Surrogate-model predictions

crystal	functional	remark	interfacial work of separation [J m⁻²]
strontium(001) coating on hafnium oxide (111) (baddeleyite structure)	ML-predicted r²SCAN+rVV10	this method failed a lab check: a work of adhesion's change between two substrates	0.9
I4/mmm TaNi2(112) on I-42d AgInTe2(001)	ML-predicted r²SCAN+rVV10	this method failed a lab check: work of separation	2.9
film of P3̄m1 Zr₅Te₆(112̄0) on I4̄2d copper indium diselenide (110)	ML-predicted r²SCAN+rVV10	this method failed a lab check: work of separation	1
film of Pnma platinum monogermanide (001) on R3̄m CuRhO₂(112̄0)	ML-predicted r²SCAN+rVV10	this method failed a lab check: work of separation	2.2
film of P6₃/mmc hafnium(101̄0) on Im3̄m tantalum(110)	ML-predicted r²SCAN+rVV10	-	4.3
P4/mmm MnGa(001) on P63/mmc Sm(0001)	ML-predicted r²SCAN+rVV10	-	2.7
film of C2/m Nb₂Se(001) on Im3̄m iron(110)	ML-predicted r²SCAN+rVV10	-	2.4
Zn(0001) on GeO2(0001) (quartz structure)	ML-predicted r²SCAN+rVV10	this method failed a lab check: a work of adhesion's change between two substrates	0.3